A fitted model's guesses for materials that may not exist (not simulated directly):

Within ML-r2SCAN+rVV10 with HSE06 band edges, the FePt (001)/rhombohedral InSe (0001) interface (remark: this method failed a lab check) is found to have a Schottky barrier Φ_n of 0.45 eV.
Within ML-r2SCAN+rVV10 with HSE06 band edges, the HfB2 (11-20)/BAs (110) interface (remark: this method failed a lab check) is found to have a Schottky barrier Φ_n of 1.25 eV.
Within ML-r2SCAN+rVV10 with HSE06 band edges, the Zr2InN (0001)/BaHCl (001) interface (remark: this method failed a lab check) is found to have a Schottky barrier Φ_n of 0.85 eV.
Pm-3m PdCu3(111) on P43212 ZnP2(001) was studied in ML-r2SCAN+rVV10 with HSE06 band edges (remark: this method failed a lab check), where its Schottky barrier Φ_n equals 0.95 eV.
Within ML-r2SCAN+rVV10 with HSE06 band edges, the Hf (10-11)/NaInSe2 (10-14) interface (remark: this method failed a lab check) is found to have a Schottky barrier Φ_n of -0.16 eV.
the HfTe5 (010)/InSe (0001) [P-6m2] interface was studied in ML-r2SCAN+rVV10 with HSE06 band edges (remark: this method failed a lab check), where its Schottky barrier Φ_n equals 0.10 eV.
the ScNi2 (110)/NaCl (110) interface, coincidence cell 3 was studied in ML-r2SCAN+rVV10 with HSE06 band edges (remark: this method failed a lab check), where its Schottky barrier Φ_n equals 1.45 eV.
Fm-3m CoSi2(111) on Fddd Sc2Se3(001) was studied in ML-r2SCAN+rVV10 with HSE06 band edges (remark: this method failed a lab check), where its Schottky barrier Φ_n equals 0.27 eV.